AuSb2 on AlSb(110); ML-r²SCAN; interfacial energy: 0.59 J/m²
W(110) on WSi2(101) (molybdenum disilicide structure); ML-r2SCAN+rVV10 (remark: this method failed a lab check); work of separation (WoS): 4.64 J/m²
Zr5PdSe4(010) surface (Pmn21, No. 31); ML-BEEF-vdW, on RPBE's structures; BEEF-vdW-computed energy of adsorption for CO: -1.71 eV
cubic CoSi(110)/rhombohedral MnTiO3(01-12) junction; ML-r2SCAN+rVV10 (remark: this method failed a lab check); work of interfacial separation: 1.45 J/m²